Surrogate-model predictions

beta-Ga2O3 (space group C2/m), Mg on Ga's site next to interstitial Cu | ML-estimated HSE06 | binding energy E$_{b}$ (isolated defects minus complex) for Fermi level at the host's own trapped hole's level 0.44 eV
4H-SiC, chlorine–strontium complex (Cl$_{\mathrm{Si}}$–Sr$_{\mathrm{Si}}$) | ML-HSE06 | binding energy E$_{b}$ (isolated defects minus complex) for Fermi level at the valence band maximum 0.46 eV
monoclinic ZrO$_{2}$ (space group P2$_{1}$/c), lanthanum–manganese complex (La$_{\mathrm{Zr}}$–Mn$_{\mathrm{i}}$) | ML-predicted HSE06 | binding energy E$_{b}$ (isolated defects minus complex) for La$_{\mathrm{Zr}}^{-}$ + Mn$_{\mathrm{i}}^{-}$ → (La$_{\mathrm{Zr}}$–Mn$_{\mathrm{i}}$)$^{2-}$ 0.08 eV
rutile TiO$_{2}$ (space group P4$_{2}$/mnm), sulfur–silicon complex (S$_{\mathrm{O}}$–Si$_{\mathrm{Ti}}$) | estimated HSE06 | binding energy E$_{b}$ (isolated defects minus complex) for S$_{\mathrm{O}}^{6+}$ + Si$_{\mathrm{Ti}}^{0}$ → (S$_{\mathrm{O}}$–Si$_{\mathrm{Ti}}$)$^{6+}$ 0.99 eV